Surrogate-model predictions

MoS2 (P63/mmc), P migration by the interstitial mechanism, bulk 2H, charge -1 by surrogate r2SCAN => long-range migration barrier 0.98 eV
θ-Al2O3, C atom at an interstitial site in charge state 0 by ML-predicted r2SCAN => migration energy 1.42 eV
GaSb, +1 state of Zr_i, zinc-blende by ML-predicted r2SCAN => diffusion barrier 1.58 eV
CaF2 (Fm-3m), interstitial Cr atoms in charge state +3, fluorite-type by surrogate r2SCAN => rate-limiting migration barrier 2.4 eV
hafnon, HfSiO4, mobile interstitial C carrying total charge +2 by ML-estimated r2SCAN => migration enthalpy 1.53 eV
tetragonal ZrO2, interstitial Te, q = 0 by ML-estimated r2SCAN => long-range migration barrier 1.02 eV
ZnSe (F-43m), interstitially diffusing Fe [+3], zinc-blende by ML-r2SCAN => migration barrier 0.68 eV
rutile titanium(IV) oxide (P4₂/mnm), interstitial vanadium diffusion, q = +2 by estimated HSE06 hybrid DFT => migration barrier 1.39 eV
rutile GeO2, interstitial Sr in the +2 charge state by ML-predicted r2SCAN => migration enthalpy 0.8 eV
ZnS (F-43m), arsenic migration by the interstitial mechanism, zinc-blende, charge 0 by surrogate r2SCAN => migration barrier 0.68 eV
SiC (F-43m), I_Si–V_Si complex [-1], 3C by ML-estimated r2SCAN => migration barrier 4.32 eV
SiGe, ordered as zinc blende (the real alloy is random), diffusing La interstitials in charge state +3 by surrogate r2SCAN => migration barrier 1.59 eV